A fitted model's guesses for materials that may not exist (not simulated directly):

junction between InAs1−xPx (x = 0.9375) and In0.5Al0.25Ga0.25As0.9375Sb0.0625 on a (001) In0.625Al0.375As substrate by ML-HSE06 with spin–orbit coupling (remark: this method failed a lab check) => barrier height for holes going from InAs0.0625P0.9375 to In0.5Al0.25Ga0.25As0.9375Sb0.0625 -0.33 eV
Si0.875Sn0.125/Ge0.96875Sn0.03125 on Si0.6875Ge0.3125(001) by ML-HSE06 with spin–orbit coupling (remark: this method failed a lab check) => barrier height for holes going from Si0.875Sn0.125 to Ge0.96875Sn0.03125 -0.63 eV
junction between ZnSe1−xTex (x = 0.1875) and ZnS1−xTex (x = 0.4375) on a (001) GaAs substrate by ML-HSE06 with spin–orbit coupling (remark: this method failed a lab check) => barrier height for holes going from ZnSe0.8125Te0.1875 to ZnS0.5625Te0.4375 -0.08 eV
junction between Si1−xGex (x = 0.90625) and In0.5Al0.5As0.5625Sb0.4375 on a (001) GaAs substrate by ML-HSE06 with spin–orbit coupling (remark: this method failed a lab check) => barrier height for holes going from Si0.09375Ge0.90625 to In0.5Al0.5As0.5625Sb0.4375 0.02 eV
Al0.4375Ga0.5625As0.4375Sb0.5625/Al0.6875Ga0.3125As0.3125Sb0.6875 on GaSb(110) by ML-HSE06 with spin–orbit coupling (remark: this method failed a lab check) => barrier height for holes going from Al0.4375Ga0.5625As0.4375Sb0.5625 to Al0.6875Ga0.3125As0.3125Sb0.6875 0.07 eV
junction between In0.0625Al0.5Ga0.4375As and InxAl1−xAs (x = 0.4375) on a (110) InP substrate by ML-HSE06 with spin–orbit coupling (remark: this method failed a lab check) => barrier height for holes going from In0.0625Al0.5Ga0.4375As to In0.4375Al0.5625As 0.16 eV
Al0.9375Ga0.0625N/InN on Mg0.1875Zn0.8125O(10−10) by ML-HSE06 with spin–orbit coupling (remark: this method failed a lab check) => barrier height for holes going from Al0.9375Ga0.0625N to InN -1.15 eV
junction between aluminum arsenide and Al0.3125Ga0.6875As0.8125Sb0.1875 on a (001) In0.25Al0.75As substrate by ML-HSE06 with spin–orbit coupling (remark: this method failed a lab check) => barrier height for holes going from AlAs to Al0.3125Ga0.6875As0.8125Sb0.1875 -0.59 eV
junction between AlAs1−xSbx (x = 0.875) and InxAl1−xAs (x = 0.8125) on a (001) Zn0.625Cd0.375Se substrate by ML-HSE06 with spin–orbit coupling (remark: this method failed a lab check) => barrier height for holes going from AlAs0.125Sb0.875 to In0.8125Al0.1875As 0.42 eV
junction between InxGa1−xAs (x = 0.375) and AlAs1−xSbx (x = 0.125) on a (001) GaP substrate by ML-HSE06 with spin–orbit coupling (remark: this method failed a lab check) => barrier height for holes going from In0.375Ga0.625As to AlAs0.875Sb0.125 0.44 eV
junction between AlP1−xSbx (x = 0.1875) and ZnSe1−xTex (x = 0.25) on a (001) Ge0.875Sn0.125 substrate by ML-HSE06 with spin–orbit coupling (remark: this method failed a lab check) => barrier height for holes going from AlP0.8125Sb0.1875 to ZnSe0.75Te0.25 0.24 eV
junction between InxGa1−xP (x = 0.9375) and gallium phosphide on a (110) GaAs substrate by ML-HSE06 with spin–orbit coupling (remark: this method failed a lab check) => barrier height for holes going from In0.9375Ga0.0625P to GaP 0.10 eV
junction between In0.375Ga0.625As0.8125Sb0.1875 and In0.875Al0.0625Ga0.0625P on a (001) In0.375Ga0.625As substrate by ML-HSE06 with spin–orbit coupling (remark: this method failed a lab check) => barrier height for holes going from In0.375Ga0.625As0.8125Sb0.1875 to In0.875Al0.0625Ga0.0625P 0.75 eV
junction between AlAs1−xPx (x = 0.125) and InxGa1−xP (x = 0.3125) on a (001) GaAs substrate by ML-HSE06 with spin–orbit coupling (remark: this method failed a lab check) => barrier height for holes going from AlAs0.875P0.125 to In0.3125Ga0.6875P -0.20 eV
junction between AlxGa1−xAs (x = 0.5) and Si1−xGex (x = 0.84375) on a (001) Ge substrate by ML-HSE06 with spin–orbit coupling (remark: this method failed a lab check) => barrier height for holes going from Al0.5Ga0.5As to Si0.15625Ge0.84375 -0.77 eV
In0.0625Ga0.9375N/GaN on AlN(0001) by ML-HSE06 with spin–orbit coupling (remark: this method failed a lab check) => barrier height for holes going from In0.0625Ga0.9375N to GaN 0.10 eV
junction between AlAs1−xSbx (x = 0.4375) and In0.125Ga0.875As0.25P0.75 on a (001) In0.125Al0.875As substrate by ML-HSE06 with spin–orbit coupling (remark: this method failed a lab check) => barrier height for holes going from AlAs0.5625Sb0.4375 to In0.125Ga0.875As0.25P0.75 0.27 eV
junction between Si1−xGex (x = 0.71875) and Si1−xGex (x = 0.875) on a (110) Si0.71875Ge0.28125 substrate by ML-HSE06 with spin–orbit coupling (remark: this method failed a lab check) => barrier height for holes going from Si0.28125Ge0.71875 to Si0.125Ge0.875 -0.17 eV
junction between indium phosphide and Al0.4375Ga0.5625As0.75P0.25 on a (001) GaSb substrate by ML-HSE06 with spin–orbit coupling (remark: this method failed a lab check) => barrier height for holes going from InP to Al0.4375Ga0.5625As0.75P0.25 -0.33 eV
junction between InxGa1−xAs (x = 0.0625) and In0.3125Al0.6875As0.5625Sb0.4375 on a (001) GaAs substrate by ML-HSE06 with spin–orbit coupling (remark: this method failed a lab check) => barrier height for holes going from In0.0625Ga0.9375As to In0.3125Al0.6875As0.5625Sb0.4375 -0.42 eV
In0.5625Al0.4375P/Cd0.25Mg0.75S on Ge(110) by ML-HSE06 with spin–orbit coupling (remark: this method failed a lab check) => barrier height for holes going from In0.5625Al0.4375P to Cd0.25Mg0.75S 1.64 eV
junction between InxAl1−xP (x = 0.1875) and AlxGa1−xAs (x = 0.3125) on a (001) GaP0.75Sb0.25 substrate by ML-HSE06 with spin–orbit coupling (remark: this method failed a lab check) => barrier height for holes going from In0.1875Al0.8125P to Al0.3125Ga0.6875As -0.78 eV
junction between Si1−xGex (x = 0.71875) and Si1−xGex (x = 0.21875) on a (110) Si0.5Ge0.5 substrate by ML-HSE06 with spin–orbit coupling (remark: this method failed a lab check) => barrier height for holes going from Si0.28125Ge0.71875 to Si0.78125Ge0.21875 0.41 eV
In0.4375Ga0.5625As/In0.9375Ga0.0625P on In0.75Al0.25P(001) by ML-HSE06 with spin–orbit coupling (remark: this method failed a lab check) => barrier height for holes going from In0.4375Ga0.5625As to In0.9375Ga0.0625P 0.45 eV
junction between In0.3125Al0.6875As0.6875Sb0.3125 and zinc selenide on a (110) InP substrate by ML-HSE06 with spin–orbit coupling (remark: this method failed a lab check) => barrier height for holes going from In0.3125Al0.6875As0.6875Sb0.3125 to ZnSe 0.96 eV
Hg0.6875Mg0.3125Se/Al0.25Ga0.75As0.1875Sb0.8125 on ZnTe(001) by ML-HSE06 with spin–orbit coupling (remark: this method failed a lab check) => barrier height for holes going from Hg0.6875Mg0.3125Se to Al0.25Ga0.75As0.1875Sb0.8125 -0.94 eV
junction between Al0.9375Ga0.0625As0.75Sb0.25 and aluminum phosphide on a (001) InP substrate by ML-HSE06 with spin–orbit coupling (remark: this method failed a lab check) => barrier height for holes going from Al0.9375Ga0.0625As0.75Sb0.25 to AlP 0.51 eV
junction between In0.3125Al0.6875As0.75Sb0.25 and In0.25Al0.75As0.5625Sb0.4375 on a (110) GaAs substrate by ML-HSE06 with spin–orbit coupling (remark: this method failed a lab check) => barrier height for holes going from In0.3125Al0.6875As0.75Sb0.25 to In0.25Al0.75As0.5625Sb0.4375 -0.16 eV
AlAs0.4375P0.0625Sb0.5/In0.3125Al0.6875As on In0.25Ga0.75As(110) by ML-HSE06 with spin–orbit coupling (remark: this method failed a lab check) => barrier height for holes going from AlAs0.4375P0.0625Sb0.5 to In0.3125Al0.6875As 0.42 eV
GaSb/In0.875Al0.125As0.6875P0.3125 on GaSb(001) by ML-HSE06 with spin–orbit coupling (remark: this method failed a lab check) => barrier height for holes going from GaSb to In0.875Al0.125As0.6875P0.3125 0.65 eV
junction between AlxGa1−xAs (x = 0.3125) and germanium on a (001) Si0.125Ge0.875 substrate by ML-HSE06 with spin–orbit coupling (remark: this method failed a lab check) => barrier height for holes going from Al0.3125Ga0.6875As to Ge -0.76 eV
junction between Al0.0625Ga0.9375As0.4375Sb0.5625 and germanium on a (001) GaSb substrate by ML-HSE06 with spin–orbit coupling (remark: this method failed a lab check) => barrier height for holes going from Al0.0625Ga0.9375As0.4375Sb0.5625 to Ge -0.32 eV